Approximate values from a learned model for possibly hypothetical materials:

formula	symmetry	system	functional	remark	result
Mg6ZnAlSbTe7	Pm	(012) surface	ML-r2SCAN+rVV10	-	ionization potential 5.50 eV
β-Ga2O3 (001) covered by Cr3Ge	-	-	ML-r2SCAN	-	interface energy 2.13 J/m²
PtTe/single-layer WSi2N4	-	-	ML-r2SCAN+rVV10 with HSE06 band edges	this method failed a lab check	electron barrier 1.73 eV
YbNb4O6	P4/mmm	neutral O vacancy, O-rich	ML-r2SCAN	-	formation energy 5.67 eV
cubic ZnIn7(100)	Fm-3m, No. 225	-	ML-r2SCAN	-	surface energy 0.37 J/m2
hexagonal MoAl5(10-10)	P6322, No. 182	-	ML-r2SCAN	-	work function 4.18 eV
amorphous Si13Se87	-	-	ML-r2SCAN+D3	a learned potential made the glass	formation energy -0.09 eV/atom
triclinic Ru3In2Si3	P-1, No. 2	Ru(i) defect	ML-HSE06	further charges may be stable	transition level above valence band (0/-1) 0.14 eV
cubic Cs6Rb9Mn5Cl35	P213, No. 198	-	ML-r2SCAN+U+rVV10 and HSE06	-	static dielectric constant 6.45
BaZr0.5Ti0.5O3/AgTa0.25Sb0.75O3 on KNbO3(001)	-	-	an ML model of a dielectric-dependent hybrid with spin–orbit coupling	this method failed a lab check	electron barrier from the first layer into the second -1.67 eV
SrPbRuO5	Pmma	-	ML-r2SCAN	-	predicted band gap 0.04 eV
monoclinic Cd11Zn4GaPTe15(010)	Cm, No. 8	-	ML-r2SCAN	-	surface energy 0.27 J/m2
triclinic V9S8(100)	P1, No. 1	-	ML-r2SCAN+rVV10	-	surface energy 0.86 J/m2
triclinic yttrium oxyhydroxide	P-1, No. 2	-	ML-r2SCAN	-	mean lattice thermal conductivity with one isotope of each element at 300 K by the Boltzmann equation in r2SCAN 6.9 W/(m K)
trigonal Hf6CoPd2	P31, No. 144	-	ML-r2SCAN	-	plasma frequency 2.00 eV
F-43m AlP(110) on Fm-3m CaO(100)	-	-	ML-r2SCAN+rVV10 with HSE06 band edges	-	valence offset (film less substrate) 1.82 eV